ML-r²SCAN+U shifted to the HSE06 gap gives Cr1 Nd1 O4 (I41/a) a refractive index at long wavelengths of 2.17.
ML-r²SCAN shifted to the HSE06 gap + spin-orbit coupling gives Cs4 F14 Ga2 Li1 Sc1 (P4/mmm) a refractive index at long wavelengths of 1.487.
ML-r²SCAN+rVV10 shifted to the HSE06 gap gives Zn2BeO3 (C2) a refractive index at long wavelengths of 1.86.
ML-r²SCAN+rVV10 shifted to the HSE06 gap gives Bi1 Na1 (P21/c) a refractive index at long wavelengths of 4.23.